Machine-learning estimates, not calculations

At the estimated HSE06 level, C on N's site next to Na on Si's site in beta-Si3N4 in P63/m shows a binding energy for (C_{N}–Na_{Si})^{3+} from C_{N}^{1+} + Na_{Si}^{1+} + h⁺ (positive = bound) of 3.17 eV.
At the ML-estimated HSE06 level, a defect pair of a Zn-on-B substitution and a Ca-on-B substitution in zincblende BN shows a binding energy for neutral defects (positive = bound) of 0.91 eV.
At the ML-HSE06 level, the C_{i}-Fe_{Hf} associate in ferroelectric orthorhombic hafnia shows a binding energy for neutral defects (positive = bound) of 3.64 eV.
According to surrogate HSE06, the Sn_{Si}-Ge_{Hf} associate in zircon-type hafnium orthosilicate has a binding energy for (Ge_{Hf}–Sn_{Si})^{2-} from Ge_{Hf}^{2-} + Sn_{Si}^{0} (positive = bound) of 0.53 eV.
According to ML-estimated HSE06, Ba on In's site next to O on P's site in zinc-blende InP in F-43m has a binding energy for (Ba_{In}–O_{P})^{0} from Ba_{In}^{1-} + O_{P}^{1+} (positive = bound) of 1.47 eV.
According to ML-predicted HSE06, the Sb_{Zr}-Be_{Zr} associate in zircon-type ZrSiO4 has a binding energy for (Be_{Zr}–Sb_{Zr})^{3-} from Be_{Zr}^{2-} + Sb_{Zr}^{1-} (positive = bound) of -0.18 eV.
At the ML-HSE06 level, the F_{O}-Be_{Si} associate in sinoite (disilicon dinitride oxide) shows a binding energy for EF = Ev + Eg/2 (positive = bound) of 3.24 eV.
At the ML-predicted HSE06 level, the P_{O}-Be_{Mg} associate in magnesia shows a binding energy for p-type limit, EF = Ev (positive = bound) of 2.51 eV.
At the surrogate HSE06 level, the N_{i}-Li_{i} associate in gallium(III) phosphide shows a binding energy for (Li_{i}–N_{i})^{0} from Li_{i}^{1+} + N_{i}^{1-} (positive = bound) of 1.01 eV.
According to estimated HSE06, the H_{i}-Fe_{Al} associate in rhombohedral LAO has a binding energy for n-type limit, EF = Ec (positive = bound) of 0.2 eV.
According to surrogate HSE06, the Si_{Mo}-Fe_{Mo} associate in 2H-molybdenum disulphide has a binding energy for (Fe_{Mo}–Si_{Mo})^{1-} from Fe_{Mo}^{0} + Si_{Mo}^{1-} (positive = bound) of -0.02 eV.
At the surrogate HSE06 level, vanadium at a substitutional site complexed with Hf at a substitutional site in cubic diamond (carbon) shows a binding energy for n-type limit, EF = Ec (positive = bound) of 0.49 eV.
At the ML-HSE06 level, the O_{i}-C_{i} associate in α-aluminum oxide shows a binding energy for (C_{i}–O_{i})^{2+} from C_{i}^{2+} + O_{i}^{0} (positive = bound) of 1.99 eV.
At the estimated HSE06 level, the Ni_{i}-O_{As} associate in CuAu-type InGaAs2 (chemically ordered alloy) shows a binding energy for (O_{As}–Ni_{i})^{0} from O_{As}^{1+} + Ni_{i}^{0} + e⁻ (positive = bound) of 0.35 eV.
According to ML-estimated HSE06, the K_{i}-I_{O} associate in cuprite (copper(I) oxide) has a binding energy for p-type limit, EF = Ev (positive = bound) of -0.33 eV.
According to ML-predicted HSE06, Cl on O's site next to Ti on Sc's site in cubic Sc2O3 in Ia-3 has a binding energy for (Cl_{O}–Ti_{Sc})^{2+} from Cl_{O}^{1+} + Ti_{Sc}^{1+} (positive = bound) of 0.07 eV.